compound & space group & theory & predicted least direct gap [eV] \\
\hline
MnYVO5 & R3m & ML-r2SCAN+U & 1.58 \\
Ba$_{2}$Cd$_{2}$Sb$_{2}$Te & No. 166 & ML-HSE06 & 0.91 \\
Rb2Ag2SiTe4 & P1 & ML-HSE06 & 1.87 \\
Mn$_{2}$Si$_{4}$Ge$_{2}$C$_{5}$N$_{5}$ & No. 1 & ML-r2SCAN+rVV10 & 0.64 \\
BaAg$_{2}$SiO$_{4}$ & No. 121 & ML-HSE06 & 3.05 \\
Ag$_{3}$TaTe$_{4}$ & No. 144 & ML-HSEsol & 2.05 \\
MgPbTi$_{2}$S$_{6}$ & No. 11 & ML-HSE06 & 1.15 \\
BaHgIn$_{2}$O$_{5}$ & No. 63 & ML-r2SCAN & 1.46 \\
Zn8Cd4Te3Se9 & C2/m & ML-r2SCAN & 1.33 \\
CsInTe$_{2}$ & No. 122 & ML-HSE06+D3 & 2.14 \\
Ag$_{4}$HgGe$_{2}$S$_{7}$ & No. 9 & ML-HSE06+D3 & 1.75 \\
GdInScSbO$_{7}$ & No. 74 & ML-r2SCAN & 3.01 \\
Li4Cu6Mg2In4S13 & I-42m & ML-HSE06 & 1.91 \\
RbSnSb & P63mc & ML-r2SCAN+rVV10 & 0.55 \\
Li$_{2}$Bi$_{4}$O$_{7}$ & No. 9 & ML-optB86b-vdW & 2.17 \\
NaFeWO$_{4}$Cl & No. 11 & ML-HSE06 & 3.50 \\